compound & symmetry & case & method & solution energy E_sol (elemental solute reference) [eV] \\
\hline
hexagonal Sb & P63/mmc, #194 & dilute B(Sb) & ML-r2SCAN+rVV10 & 2.28 \\
Ag & Fm-3m & dilute Rh solute & ML-r2SCAN meta-GGA & 0.75 \\
fcc Pt & - & dilute Te solute & ML-r2SCAN meta-GGA & 0.65 \\
rhombohedral Ba & R-3m, #166 & dilute Pt solute & ML-r2SCAN+rVV10 & -1.10 \\